Machine-learning estimates for known or invented materials.

We ran ML-DFT-HSE06 on Pt2CuIn (P4/mmm) and found that its estimated bandgap energy is 0.00 eV.
We ran an ML model of the study of adsorption in HSE06+D4 (starting from r²SCAN's structures) on the (110) surface plane of Sc3Ni3As4 (I-43d) and found that its ΔE_ads of H (HSE06-D4) is -0.79 eV.
When YHf2Co2 (I4/mmm) is calculated with ML-DFT-r2SCAN, the resistivity ρ at 300 K is 31.3 micro-ohm cm.
When a-Co-B-W (14 at.% B and 14 at.% W, balance Co) is calculated with ML-DFT-r2SCAN (remark: a learned potential made the glass; the modulus is about 15% above a fully relaxed glass's), the elastic modulus is 186 GPa.